crystal	space group	system	theory	remark	transition level above valence band (0/-1) [eV]
TlScSe2	R-3m	Zr on Sc's site	ML-HSE06	further charges may be stable	0.95
monoclinic lanthanum orthoniobate (LaNbO4)	C2/c, No. 15	Nb-site W	ML-HSE06	further charges may be stable	5.04